# Predictions of a model fitted to DFT for known or invented materials (not simulated directly)

With ML-r²SCAN+rVV10, we obtain for Cmce LaOS(111) on R-3m NaTlO2(10-14) (remark: this method failed a lab check) an interfacial work of separation of 0.9 J/m². Calculations on Sc (0001) in contact with wolframite-structured InTaO4 (010) with ML-r²SCAN+rVV10 (remark: this method failed a lab check) yield an interfacial work of separation of 3.7 J/m².